Machine-learning estimates, not calculations

β-Ga2O3 (C2/m), complex of Ge substituting for Ga and interstitial Ga; ML-estimated HSE06; binding energy for Ge_Ga(+1) + Ga_i(+1) + 2 e⁻ → Ge_Ga–Ga_i(0) 0.22 eV
wurtzite GaN, first-neighbour pair formed by the Co interstitial and F at a site normally held by N; surrogate HSE06; reaction energy gain for F_N(0) + Co_i(+1) → F_N–Co_i(+1) 0.84 eV
θ-Al2O3, Mg_Al substitutional defect paired with the Be_Al substitutional defect at nearest-neighbour distance; ML-estimated HSE06; binding energy of the -2 complex -0.49 eV
alpha-quartz SiO2 (P3221), Hf-on-Si substitution adjacent to the B_Si substitutional defect; ML-HSE06 (remark: shallow levels aren't counted); energy of the +1/0 transition below the conduction band bottom 7.45 eV
3C-SiC, nearest-neighbor pair of a Cr interstitial and F in place of one C atom; ML-predicted HSE06 (remark: shallow levels aren't counted); +2/+1 level below the conduction band minimum 0.82 eV
cuprite Cu2O, complex of potassium replacing a copper atom and substitutional molybdenum on the copper sublattice; ML-estimated HSE06; binding energy (Fermi level at mid-gap) 0.12 eV
BN (P63/mmc), interstitial Co atom, q = 0, hexagonal; estimated r2SCAN; long-range migration barrier 0.15 eV
wurtzite ZnO (P63mc), nearest-neighbour configuration of the Zn_i defect and one In atom in place of a host Zn atom; estimated HSE06; complex binding energy for total charge +3 -1.12 eV
bromellite (BeO), Si on Be's site next to W on Be's site; estimated HSE06 (remark: shallow levels aren't counted); ε(+1/0) − E_V 5.92 eV
Si (Fd-3m), Cd_Si–V_Si complex with charge -2, diamond-cubic; ML-predicted r2SCAN; migration barrier 1.74 eV
rock-salt MgO, first-neighbour pair formed by one Sc atom in place of a host Mg atom and Sn on the Mg sublattice; ML-predicted HSE06; defect-pair binding energy for Sc_Mg(0) + Sn_Mg(-1) → Sc_Mg–Sn_Mg(-1) 0.78 eV
monoclinic HfO2 (P21/c), Ni on Hf's site next to interstitial Ni; surrogate HSE06; binding energy (positive if they attract) (Fermi level at the conduction band's bottom) 0.75 eV